Surrogate-model predictions

[ML-estimated r²SCAN+rVV10] Fm-3m MgO(100) on R-3m NaInSe2(10-14): work per unit area to separate the interface into two free surfaces = 0.41 J m-2
[ML-estimated r²SCAN+rVV10] orthorhombic TiSi(110)/cubic LuRh2(110) stack: work per unit area to separate the interface into two free surfaces = 4.55 J m-2
[ML-estimated r²SCAN+rVV10] orthorhombic Sr2SnS4(100)/tetragonal CuGaS2(110) stack: work per unit area to separate the interface into two free surfaces = 0.72 J m-2
[ML-estimated r²SCAN+rVV10] P213 PtAl(110) on P6/mmm LaCu2(10-11): work per unit area to separate the interface into two free surfaces = 2.93 J m-2
[ML-estimated r²SCAN+rVV10] P-3m1 BaMg2Sb2(0001) on F-43m GaAs(100): work per unit area to separate the interface into two free surfaces = 0.89 J m-2
[ML-estimated r²SCAN+rVV10] tetragonal Mo2B(211)/hexagonal Cd(0001) stack: work per unit area to separate the interface into two free surfaces = 2.14 J m-2
[ML-estimated r²SCAN+rVV10] D022 NbGa3(112)/rock-salt TmN(100) stack (remark: this method failed a lab check: work of separation): work per unit area to separate the interface into two free surfaces = 1.67 J m-2
[ML-estimated r²SCAN+rVV10] chalcopyrite CuAlTe2(103)/cubic Xe(110) stack: work per unit area to separate the interface into two free surfaces = 0.17 J m-2